Machine-learning estimates, not calculations

crystal & space group & case & theory & pairing energy for Fermi level at the host's own trapped hole's level (positive if bound) [eV] \\
\hline
monoclinic HfO2 & P21/c & B on Hf's site next to Re on Hf's site & ML-estimated HSE & -0.01 \\